Properties predicted by machine learning for possibly hypothetical materials (not first-principles results).

formula  method  remark  interfacial work of separation [J m-2]
Re(0001) bonded to TiSi-ended Ti5Si3(0001)  ML-r²SCAN+rVV10  this method failed a lab check  4.40
Ca(111) on LiTaO3(11−20) (lithium niobate structure)  ML-r²SCAN+rVV10  this method failed a lab check  1.76
Sb(0001) bonded to NbO(110)  ML-r²SCAN+rVV10  this method failed a lab check  1.79
Cr(110) bonded to KCl(110)  ML-r²SCAN+rVV10  this method failed a lab check  0.59
NiAl(110) bonded to NbO(110)  ML-r²SCAN+rVV10  this method failed a lab check  2.73
NiAl(110) bonded to TiAl-ended Ti3AlN(111)  ML-r²SCAN+rVV10  this method failed a lab check  4.02
Ga(010) bonded to ReB2(11−20)  ML-r²SCAN+rVV10  this method failed a lab check  3.27
Cr(110) bonded to MoB2(01−12)  ML-r²SCAN+rVV10  this method failed a lab check  4.06
Mo(110) on BaSO4(001) (baryte structure)  ML-r²SCAN+rVV10  this method failed a lab check  0.62
Ce(111) bonded to α-cristobalite-type SiO2(111)  ML-r²SCAN+rVV10  this method failed a lab check  1.56
TiN(001) bonded to BaO(110)  ML-r²SCAN+rVV10  this method failed a lab check  1.14
Cu3Au(111) bonded to Ti-ended Ti3AlC2(0001)  ML-r²SCAN+rVV10  this method failed a lab check  4.11
Na(110) on TaB(101) (CrB structure)  ML-r²SCAN+rVV10  this method failed a lab check  1.33
NiAl(110) on La-ended La2SiO5(010) (X1 oxyorthosilicate structure)  ML-r²SCAN+rVV10  this method failed a lab check  1.00
Ir(111) on BaO(001) (rock salt structure)  ML-r²SCAN+rVV10  this method failed a lab check  1.04
Pb(111) bonded to Sr-ended SrHfO3(010)  ML-r²SCAN+rVV10  this method failed a lab check  0.54